Machine-learning estimates, not calculations

We ran ML-HSE06 on a complex of the O vacancy and a single Na interstitial at nearest-neighbour separation in alpha-quartz SiO2 (space group P3221) (remark: shallow levels aren't counted) and found that its 0/-1 charge-state transition energy above the VBM is 6.55 eV.
When the nearest-neighbour configuration of Na on the Al sublattice and Te occupying one N site in wurtzite AlN is calculated with ML-HSE06 (remark: shallow levels aren't counted), the transition level above valence band (+2/+1) is 1.14 eV.
We ran ML-estimated HSE06 on a Ta_Zr substitution next to interstitial Li in monoclinic ZrO2 (remark: shallow levels aren't counted) and found that its +2/+1 level relative to the VBM is 4.33 eV.
When the 1NN complex of one Fe atom in an interstitial position with Ag substituting for Hf in polar orthorhombic HfO2 is calculated with ML-estimated HSE06 (remark: shallow levels aren't counted), the transition level above valence band (+1/0) is 1.91 eV.
When Re substituting for Ga as a nearest neighbour of one Fe atom in an interstitial position in zinc-blende GaAs is calculated with ML-estimated HSE06 (remark: shallow levels aren't counted), the transition level above valence band (0/-1) is 1.25 eV.
When substitutional arsenic on the oxygen sublattice paired with a chlorine atom occupying an oxygen site in beta-Ga2O3 (space group C2/m) is calculated with surrogate HSE06 (remark: shallow levels aren't counted), the transition level above valence band (+1/0) is 2.29 eV.
We ran ML-HSE on a complex of vanadium incorporated on the Si sublattice and Co at an interstitial site in 4H-carborundum (remark: shallow levels aren't counted) and found that its charge-state transition level (1-/0) referenced to the VBM is 2.85 eV.
When a complex of a single Sn atom replacing Al and substitutional Sn on the Al site at nearest-neighbour separation in α-Al2O3 (space group R-3c) is calculated with surrogate HSE06 (remark: shallow levels aren't counted), the +2/0 thermodynamic level (from VBM) is 5.11 eV.